Crystal & Symmetry & Functional & Hyperbolic bandwidth [eV] \\
\hline
Hf21V3Ir4S8 & Pmmm & ML-r²SCAN & 0.000 \\
ordered Y2AgGa0.5Al0.5 & R-3m, No. 166 & ML-r²SCAN & 0.000 \\
Ca15Sb & C2/m, No. 12 & ML-r²SCAN & 0.000 \\
Ti2Pt3Al2 & C2/m, No. 12 & ML-r²SCAN & 0.000 \\
Sr2Ni5Sn4Pt6Rh2 & P-3m1, No. 164 & ML-r²SCAN & 0.000 \\
La2In4V3O2 & I4/mmm, No. 139 & ML-r²SCAN & 0.000 \\
Mn6Co13 & R-3, No. 148 & ML-r²SCAN & 0.000 \\
Ba2Mn5Ge4 & C2/m & ML-r²SCAN & 0.000 \\
Mg6AgTa2 & C2/m, No. 12 & ML-r²SCAN & 0.000 \\
Y4BiAsTe2 & P2/m, No. 10 & ML-r2SCAN+rVV10 & 0.000 \\
Y3Mn2Ge & C2/m & ML-r²SCAN & 0.000 \\
Nb3Mo2Pt & Cmmm, No. 65 & ML-r²SCAN & 0.000 \\
ZrHf4B4 & I4/m, No. 87 & ML-r²SCAN & 0.000 \\
Pd3Pt2Au3 & Immm & ML-r²SCAN & 0.000 \\
Nb4Al2V5Fe3 & C2/m, No. 12 & ML-r²SCAN & 0.000 \\
ZrIn2Ni2 & I4/mmm, No. 139 & ML-r²SCAN & 0.000 \\